Machine-learning estimates, not calculations

When the nearest-neighbour pair of Ag substituting for Ge and As substituting for Ge in diamond-cubic Ge in Fd-3m is calculated with surrogate HSE06, the binding energy of the complex formed via Ag_Ge(-2) + As_Ge(+1) → Ag_Ge–As_Ge(-1) is 1.01 eV.

When beryllium substituting for silicon next to an extra, interstitial copper atom in 4H-SiC is calculated with ML-HSE06, the Fermi-level-dependent binding energy at mid-gap is 2.29 eV.

We ran ML-estimated HSE06 on the first-neighbour pair formed by substitutional Br on the O site and B at a site normally held by Hf in monoclinic HfO2 in P21/c and found that its complex binding energy, B_Hf(0) + Br_O(+2) → B_Hf–Br_O(+2) is 2.82 eV.

We ran ML-predicted HSE06 on substitutional In on the Y sublattice paired with Si replacing an O atom in cubic Y2O3 in Ia-3 and found that its pair binding energy for a Fermi level at the conduction band's bottom is 0.38 eV.

We ran ML-predicted HSE06 on the Br_O-Y_La complex in hexagonal La2O3 in P-3m1 and found that its complex binding energy with E_F at mid-gap is 0.37 eV.

We ran surrogate HSE06 on nitrogen on the carbon site next to a Si_C substitution in diamond and found that its E_B (neutral) is 1 eV.

We ran surrogate HSE06 on the nearest-neighbour configuration of the La-on-Si substitution and O on the N sublattice in β-Si3N4 and found that its binding energy with the Fermi level at the valence band's top is 0.87 eV.

When the Ge_Ga-Li_i pair in wurtzite GaN is calculated with ML-predicted HSE06, the binding energy, neutral complex from neutral partners is -0.47 eV.

We ran estimated HSE06 on the As_Zn-Si_Zn complex in wurtzite ZnO in P63mc and found that its binding energy, neutral complex from neutral partners is -0.82 eV.

When In on Ga's site next to Re on Ga's site in beta-Ga2O3 in C2/m is calculated with estimated HSE06, the neutral binding energy is 0.03 eV.

We ran ML-estimated HSE06 on a complex of Sn on the B site and a B vacancy in zinc-blende BAs and found that its fixed-charge binding energy (q = -2) is 1.82 eV.

When a Si atom occupying a S site next to a Na atom at an interstitial site in bulk 2H-MoS2 is calculated with ML-HSE06, the stabilization energy of the pair in Si_S(-2) + Na_i(+1) → Si_S–Na_i(-1) is 0.98 eV.